Predictions of a model fitted to DFT for materials that may not exist (not calculations).

We ran ML-r²SCAN on SrIr$_{5}$Si$_{7}$ in Imm2, no. 44 and found that its Debye temperature is 416 K.
We ran ML-r2SCAN shifted to the HSE06 gap on FrMg2Al2AgF12 in Cmc21 and found that its direct absorption at 589 nm is 0.0 per μm.
We ran ML-r2SCAN+rVV10 on Ra$_{2}$Zn$_{2}$P$_{3}$ in C2/m, no. 12 and found that its transverse sound speed is 2.33 km/s.
When Hf4PdZnC2 in P21 is calculated with ML-r²SCAN, the volume is 15.8 Å³/atom.
When an AlSb$_{0.5625}$As$_{0.4375}$/InP$_{0.75}$As$_{0.25}$ heterostructure, strained to GaSb (001) is calculated with ML-HSE06 with spin–orbit coupling, the predicted first layer's gap is 1.33 eV.
We ran ML-HSE on LaBO$_{3}$ (lanthanum orthoborate) in P$\bar{1}$, no. 2 and found that its predicted band gap with spin-orbit coupling is 6.59 eV.
When Hf6MgIn5 in Immm is calculated with ML-r²SCAN, the interband ε2 (0.5 eV) is 45.3.
We ran ML-r²SCAN on BaPuF$_{6}$ in R$\bar{3}$, no. 148 and found that its distance to the next valence band of its spin is 0.016 eV.
We ran ML-r²SCAN on La$_{2}$Ir$_{3}$Pd in P6$_{3}$/mmc, no. 194 and found that its interband ε2 (1.5 eV) is 37.8.
When Mg$_{2}$In$_{23}$Ga$_{3}$Pd$_{6}$ in I4/mmm, no. 139 is calculated with ML-r²SCAN, the permittivity at 633 nm (ε1) is -25.2.
We ran ML-r2SCAN+rVV10 on Y$_{2}$VS$_{6}$ in P$\bar{1}$, no. 2 (at 300 kelvin) and found that its median speed (heat carriers) is 2.43 km/s.
When LuTl₂As₂S₇ in C2/c is calculated with ML-r2SCAN+rVV10 shifted to the HSE06 gap, the birefringence at long wavelengths is 0.145.
We ran ML-r²SCAN on Ca$_{2}$Ag$_{5}$Ga$_{5}$ in Amm2, no. 38 and found that its mean interband ε2 from 800 to 2500 nm is 45.7.
When YAlSiO$_{5}$ in Pbam, no. 55 (at 300 kelvin) is calculated with ML-r²SCAN, the isochoric heat capacity is 2.70 MJ/(m³ K).
When η-aluminium trifluoride is calculated with ML-r²SCAN, the total infrared intensity is 1426 km/mol.
When Ti3Ir2Ag in P4/mmm is calculated with ML-r²SCAN, the elastic constant (C12) is 95 GPa.
We ran ML-r²SCAN on ZnGaSbTe in R3m and found that its total infrared intensity is 531 km/mol.
When In$_{2}$GaAlP$_{4}$ in I$\bar{4}$2m, no. 121 is calculated with an ML model of an independent-particle absorption spectrum (r2SCAN+D4, shifted to HSE06's gap), the refractive index at 589 nm is 3.26.
When Ca₃Y₉Al₁₈CrSiO₄₈ in P1 is calculated with ML-r2SCAN+U, the hydrostatic bulk modulus is 184 GPa.
We ran ML-r²SCAN on CoNb$_{3}$B$_{4}$ in Pmm2, no. 25 and found that its lowest plasma frequency is 2.37 eV.
We ran ML-r²SCAN on Ca$_{3}$InAs$_{3}$ in Cmcm, no. 63 and found that its vibrational free energy (100 K) is 20.7 meV/atom.
When Ba$_{2}$PdAgBi$_{2}$ in P$\bar{6}$m2, no. 187 is calculated with ML-r2SCAN+rVV10, the sunlight absorbed by an opaque piece is 58.4 %.
When Te5H12Se5N4O10 in P-1 is calculated with ML-r2SCAN+rVV10, the predicted gap slope with log volume is 1.82 eV.
We ran ML-r2SCAN+rVV10 shifted to the HSE06 gap on Pb$_{3}$O$_{2}$(WO$_{3}$) in Cmc2$_{1}$, no. 36 and found that its efficiency of an ideal solar cell 0.5 μm thick by direct absorption is 6.0 %.